Estimates from a network trained on simulations for known or invented materials (not calculations).

NiTh2Te6 (Pm)
functional: ML-PBEsol
modulus of rigidity: 24 GPa

CdCo2(PO4)2(01-12) surface (R-3), from the bulk band edges
functional: ML-HSE06
E_vac − E_VBM: 7.6 eV

R-3m KNdTe2(10-14)/Pn-3m SiC2N4(100) heterostructure
functional: ML-r²SCAN+rVV10 with HSE06 band edges
remark: 4f levels left out
valence band offset (KNdTe2 relative to SiC2N4): 2.0 eV

a-Te57Si43
functional: ML-r²SCAN+D3
remark: a learned potential made the glass
estimated bandgap without tail states: 1.4 eV

Ag2GaGeS4 (Pm)
functional: ML-r²SCAN
estimated energy band gap: 0.0 eV

ordered W0.5Mo0.5S4 (P1)
functional: ML-r²SCAN+rVV10
bulk modulus B0: 28 GPa

Ba2Nb2O7 (Cmc21), Ba vacancy hopping, ion charge: 2, path: the easiest
functional: ML-r²SCAN on a learned potential's paths
migration energy: 1.8 eV

Ce2V (I4/mmm)
functional: ML-r²SCAN
estimated energy band gap: 0.0 eV

K3FeUSe6 (R-3c)
functional: ML-r²SCAN+rVV10
E_f: -1.2 eV/atom

Fe(110) deposited on SrHfO3(001)
functional: ML-r²SCAN+rVV10 with HSE06 band edges
n-type Schottky barrier: 1.6 eV

a-Ga0.1Ge0.7Se0.2
functional: ML-r²SCAN
remark: a learned potential made the glass
static relative permittivity: 21

BaMg3Pb2 (R3m)
functional: ML-r²SCAN
bulk modulus B0: 35 GPa

Ba2MnTe3 (P-1), Te vacancy
functional: ML-r²SCAN+rVV10 with HSE06 band edges
remark: further charges may be stable
(+/0) level relative to the valence band maximum: 1.4 eV

F-43m ZnTe(110) on Fm-3m Au(100)
functional: ML-r²SCAN+rVV10
remark: this method failed a lab check
ideal work of separation (W_sep): 1.2 J m⁻²

Mg2BeCd3Po2Se4 (Pna21)
functional: ML-GW (G₀W₀@r²SCAN)
estimated energy band gap: 2.0 eV

GaAl2Sb3 (Cc)
functional: ML-r²SCANh
remark: without LO-TO splitting
maximum zone-center phonon frequency (no LO-TO splitting): 326 cm-1